Estimated by a model fitted to DFT

A F dopant on an O site complexed with a Ti dopant on an Al site in θ-aluminum oxide (space group C2/m) was studied in estimated HSE, where its binding energy Eb for (F_{O}–Ti_{Al}) (q = -2) formed from F_{O} (q = -1) + Ti_{Al} (q = -1) (> 0 is attractive) equals 0.59 eV.
An As dopant on a Cu site complexed with a C dopant on a Cu site in cuprite copper(I) oxide was studied in ML-predicted HSE, where its binding energy Eb for (As_{Cu}–C_{Cu}) (q = +2) formed from As_{Cu} (q = +1) + C_{Cu} (q = +1) (> 0 is attractive) equals 0.27 eV.
A Hf dopant on a Zr site complexed with an I dopant on an O site in baddeleyite (zirconium dioxide) was studied in surrogate HSE, where its binding energy Eb for (Hf_{Zr}–I_{O}) (q = +4) formed from Hf_{Zr} (q = 0) + I_{O} (q = +3) + h⁺ (> 0 is attractive) equals 0.11 eV.
A vacant Si site complexed with C at an interstitial site in α-quartz silicon dioxide (space group P3_221) was studied in surrogate HSE, where its binding energy Eb for (Va_{Si}–C_{i}) (q = +1) formed from Va_{Si} (q = 0) + C_{i} (q = +1) (> 0 is attractive) equals 6.07 eV.
Ga on O's site next to Y on Sc's site in cubic Sc2O3 (space group Ia-3) was studied in ML-HSE, where its binding energy Eb for n-type limit, EF = Ec (> 0 is attractive) equals 0.42 eV.
A Pt dopant on a Si site complexed with a Zr dopant on a Si site in 4H-silicon carbide was studied in surrogate HSE, where its binding energy Eb for (Pt_{Si}–Zr_{Si}) (q = -2) formed from Pt_{Si} (q = -2) + Zr_{Si} (q = 0) (> 0 is attractive) equals 0.26 eV.
Within surrogate HSE, As on Ga's site next to interstitial Co in zinc-blende GaAs (space group F-43m) is found to have a binding energy Eb for (As_{Ga}–Co_{i}) (q = +2) formed from As_{Ga} (q = +1) + Co_{i} (q = +1) (> 0 is attractive) of -0.25 eV.
Within surrogate HSE, a Li dopant on a Ga site complexed with a Si dopant on a Ga site in CuAu-I ordered InGaAs2 (long-range-ordered alloy) is found to have a binding energy Eb for (Li_{Ga}–Si_{Ga}) (q = -1) formed from Li_{Ga} (q = -2) + Si_{Ga} (q = +1) (> 0 is attractive) of 0.6 eV.